Surrogate-model predictions

estimated HSE06 gives Ga on Hf's site next to interstitial Cr in HfZrO4 in Pc (an ordered alloy) (remark: shallow levels aren't counted) a transition level above valence band (+1/0) of 3.2 eV.

ML-HSE06 predicts that the F_O-In_Be complex in wurtzite BeO (remark: shallow levels aren't counted) has an energy of the 0/-2 transition above the valence band top of 7.73 eV.

ML-HSE06 predicts that Cd at a site normally held by Hf and Nb on the Hf sublattice on neighbouring sites in monoclinic HfO2 in P21/c (remark: shallow levels aren't counted) has a transition level above valence band (-2/-3) of 5 eV.

ML-HSE06 predicts that a complex of Cd replacing an In atom and Se replacing an O atom in crystalline InGaZnO4, with Ga and Zn ordered in rows (remark: shallow levels aren't counted) has a transition level above valence band (+5/+3) of 0.08 eV.

estimated HSE06 predicts that the Mn_i-Na_i pair in zinc-blende GaAs in F-43m (remark: shallow levels aren't counted) has a +1/0 level relative to the VBM of 1.34 eV.

estimated HSE06 predicts that substitutional Ga on the C site paired with substitutional S on the C site at nearest-neighbour distance in 3C-SiC (remark: shallow levels aren't counted) has a ε(+2/+1) referenced to the valence band edge of 0.44 eV.

estimated HSE06 gives a nearest-neighbor pair of substitutional Sn on the La sublattice and Ge replacing a La atom in hexagonal La2O3 in P-3m1 (remark: shallow levels aren't counted) a +2/0 charge-state transition energy above the VBM of 3.34 eV.

ML-HSE06 predicts that a C atom occupying a N site paired with Fe in place of one Al atom in wurtzite AlN (remark: shallow levels aren't counted) has a -1/-2 charge-state transition energy above the VBM of 4.46 eV.

ML-HSE06 predicts that Ca on W's site next to Lu on W's site in 2H-WS2 in P63/mmc (remark: shallow levels aren't counted) has a location of ε(-1/-2) above the valence band edge of 0.99 eV.

ML-predicted HSE06 gives one F atom in an interstitial position and one Li atom in an interstitial position on neighbouring sites in wurtzite GaN in P63mc (remark: shallow levels aren't counted) a ε(+2/0) − E_V of 0.28 eV.

ML-HSE06 predicts that a complex of a P_O substitution and a H_i interstitial in cubic Y2O3 in Ia-3 (remark: shallow levels aren't counted) has a +6/+4 ionization level above the VBM of 1.39 eV.

ML-estimated HSE06 predicts that the nearest-neighbour pair of substitutional Si on the Al site and W substituting for Al in α-Al2O3 in R-3c (remark: shallow levels aren't counted) has a +4/+3 level relative to the VBM of 2 eV.

ML-predicted HSE06 gives a complex of the Ga vacancy and an O interstitial in beta-Ga2O3 (remark: shallow levels aren't counted) a (+1/0) level measured from the valence band maximum of 1.58 eV.

estimated HSE06 predicts that a Lu atom occupying a Ti site beside F in place of one O atom in rutile TiO2 (remark: shallow levels aren't counted) has a thermodynamic charge transition level (+2/+1) from the valence band of 0.34 eV.

ML-estimated HSE06 gives Fe on the Si sublattice next to Cu substituting for Hf in HfSiO4 in I41/amd (remark: shallow levels aren't counted) a 0/-1 thermodynamic level (from VBM) of 1.38 eV.

surrogate HSE06 predicts that a vacancy of Si next to interstitial Ni in diamond cubic Si in Fd-3m (remark: shallow levels aren't counted) has a transition level above valence band (-1/-2) of 0.97 eV.

ML-HSE06 gives a nearest-neighbor pair of Na at a La site and a C atom occupying an O site in rhombohedral LaAlO3 (remark: shallow levels aren't counted) a ε(0/-2) above the valence band maximum of 3.14 eV.

ML-HSE06 predicts that As on Ge's site next to Ni on Ge's site in rutile GeO2 (remark: shallow levels aren't counted) has a ε(0/-1) referenced to the valence band edge of 1.43 eV.

surrogate HSE06 gives a nearest-neighbor pair of an extra, interstitial Co atom and Ga on the Zr site in monoclinic ZrO2 (remark: shallow levels aren't counted) a thermodynamic 0/-1 level above the valence band of 4.14 eV.

surrogate HSE06 predicts that the nearest-neighbour configuration of interstitial F and the Lu-on-Ti substitution in tetragonal SrTiO3 in I4/mcm (remark: shallow levels aren't counted) has a (0/-1) level measured from the valence band maximum of 0.58 eV.

surrogate HSE06 predicts that interstitial H in the first coordination shell of F occupying one O site in Cu2O in Pn-3m (remark: shallow levels aren't counted) has a ε(+2/+1) above the valence band maximum of 0.15 eV.

ML-estimated HSE06 gives Be at a B site next to Cu at a B site in BN in F-43m (remark: shallow levels aren't counted) a -2/-3 level, VBM-referenced of 4.14 eV.

ML-predicted HSE06 gives aluminum in place of one carbon atom paired with an extra, interstitial chlorine atom in diamond (remark: shallow levels aren't counted) a transition level above valence band (+2/+1) of 0.14 eV.